Crystal & Symmetry & Case & Method & Remark & Result \\
\hline
Sn contact to c-BN(001) & - & - & ML-r²SCAN with HSE06 band edges & this method failed a lab check & electron Schottky barrier 3.26 eV \\
Sm on SiGe(001) & - & - & ML-r²SCAN with HSE06 band edges & this method failed a lab check; 4f levels left out & electron Schottky barrier 0.28 eV \\
Ca$_{5}$Zn$_{6}$In$_{16}$Ga & Cmmm & - & ML-DFT (r2SCAN) & - & estimated band gap 0.00 eV \\
CaFe$_{2}$As$_{2}$ & I4/mmm & (101) surface & ML-DFT (r2SCAN) & - & E$_{vac}$ − E$_{F}$ 4.63 eV \\
1L-GaTe in contact with Ta(111) & - & - & ML-r²SCAN+rVV10 with HSE06 band edges & this method failed a lab check & electron Schottky barrier 1.22 eV \\
Mo & P63/mmc & dilute Al solute & ML-DFT (r2SCAN) & - & ΔH$_{sol}$ (elemental solute reference) -0.59 eV \\
amorphous Si72Ti11Sr11Ta6 oxynitride with 23% N & - & - & an ML model of a learned potential & - & density ρ 3.18 g/cm^3 \\
37.8ZrO$_{2}$–30.3SiO$_{2}$–23.8CaO–8.1La$_{2}$O$_{3}$ glass (mol%) & - & - & ML-r²SCAN+rVV10 & a learned potential made the glass & Young's modulus 91 GPa \\